## triclinic C12H23BrO3 (P-1)
ML-hybrid DFT (HSE06) results
estimated VBM–CBM gap: 6.17 eV

## β-In0.25Ga1.75O3/β-AlIn0.5Ga0.5O3 on β-Al0.25Ga1.75O3(010)
an ML model of a dielectric-dependent hybrid with spin–orbit coupling results
remark: this method failed a lab check
valence band offset of β-In0.25Ga1.75O3 with respect to β-AlIn0.5Ga0.5O3: 0.01 eV

## rhombohedral CuGe2SbP18S2(11-23) slab (R3)
ML-DFT (r2SCAN) results
surface energy γ: 0.32 J m-2

## a-Y0.9Hf0.1O1.13N0.28 on gallium nitride
ML-r²SCAN with hybrid band edges results
remark: a learned potential made the glass; this method failed a lab check
conduction band offset (Y0.9Hf0.1O1.13N0.28 relative to GaN): 1.12 eV

## TiNi3/gallium arsenide (001) interface
ML-r²SCAN with HSE06 band edges results
remark: this method failed a lab check
electron barrier height: 0.62 eV

## chalcopyrite MgGeAs2(100) slab
ML-r²SCAN+rVV10 results
surface energy γ: 0.87 J m-2

## cubic Ba2TiGeO6 (Fm-3m)
ML-DFT (r2SCAN) results
formation energy from the elements: -2.87 eV per atom

## triclinic CuTiO3 (P1)
ML-r²SCAN+U results
m_e*: 5.6 m_0